The numbers that follow are not calculations or measurements: all are machine-learned estimates of what the specified method would give. Some random noise has been added.

The ML-r2SCAN best-site segregation energy for Mn at an interstitial site where Ga meets Si(001) (remark: an idealized interface) is about -1.44 eV.
With exchange and correlation described by ML-r2SCAN, the best-site segregation energy for the Li interstitial at the buried interface of Ca-covered Si(111) (remark: an idealized interface) is -0.1 eV.
Here the segregation energy (dopant energy at the best interface site minus that inside the semiconductor) for Sn substituting for Si at the buried interface of amorphous Ti0.6Zn0.4O1.6-covered SiGe(001) (remark: an idealized interface; a learned potential made the glass) is given by ML-r2SCAN as -0.37 eV.
Based on ML-r2SCAN, the bulk-to-interface transfer energy (dopant energy at the best interface site minus that in the semiconductor) for an interstitial Ta atom at the Hf3Ge2/Si(001) interface (remark: an idealized interface) is estimated at about -2.9 eV.
The ML-r2SCAN data give the interfacial dopant segregation energy for Mg on a host lattice site where Ni3Sb meets Si(111) (remark: an idealized interface) as -3.00 eV.
Within the ML-r2SCAN approximation, the segregation energy (dopant energy at the best interface site minus that inside the semiconductor) for the Mo_i defect at the Si(001) face beneath a layer of Ti2AlN (MAX phase) (remark: an idealized interface) takes the value -2.0 eV.
